Machine-learning estimates, not calculations

Within ML-r2SCAN+rVV10, Sc3InN (100) on top of HfN (100) is found to have a work of separation W_sep of 3.84 J m⁻².